Estimates, from a fitted model

# ML-estimated modulus of rigidity [GPa]; ML-estimated bulk modulus K [GPa]; ML-estimated enthalpy of formation [eV/at.]
Ca₆SiAlC₄: 34.7 62 -0.36
KMnInTe₃: 10.0 19 -0.69
KBaTl₃O₆: 30.4 80 -1.38
Al₂Te: 22.4 41 -0.29
Fe0.9147Al0.0283O: 51 160 -1.51
FeSi₀.₉₂Ag₀.₀₈: 111 190 -0.30
Ta₆Ni₁₆Ge₇: 72 200 -0.40
Mn₀.₈Mg₂.₂Sb₀.₉₉₅Bi₀.₉₉₅Te₀.₀₁: 20.7 42 -0.39
Gd₆.₉₈Ga₁.₀₂O₁₂ [Ia-3d]: 62 140 -3.60
LiFeTi₂O₆: 74 160 -2.77
Mn₁.₄₇Cd₀.₅₃O: 50 100 -1.24
K₂Nb₄Se₄O₁₉: 28.0 41 -2.01
Fe₀.₉₅Se₀.₄O₀.₆: 37.8 80 -0.98
Na₃Sr₃Sb₄Ga: 17.3 31 -0.79
Ba2SnH8O8: 20.9 39 -1.70
Mg₀.₀₁₆Al₂Zn₀.₇₄Cd₀.₀₆₄Fe₀.₁₈O₄: 98 210 -3.02
CdPtPbO5: 46.9 150 -0.96
Mg₂Be₀.₀₄₇₄Si₀.₇₄₂₆Ge₀.₂Sb₀.₀₁ [Fm-3m]: 46.5 54 -0.25
Fe0.95Ni0.05: 73 150 0.02
Cu₂Ga₀.₁₉Ge₀.₈₁Se₃: 23.1 52 -0.33
Mg₂Ge₀.₇₉Sn₀.₀₄Si₀.₁₆Sb₀.₀₁: 45.0 53 -0.34
Sm₃ZrReO₁₀: 67 150 -3.23
K2H3F5: 11.1 21 -2.29
Ti₀.₇₀₈Lu₀.₁₇₇Cr₀.₁₁₂O₀.₀₀₁₈: 39.0 90 -0.02
KFe₃I₇: 6.8 14 -0.61
Al₀.₄₂₄Ga₀.₃₇₆Co₆.₃₂W₀.₈₈: 93 210 -0.08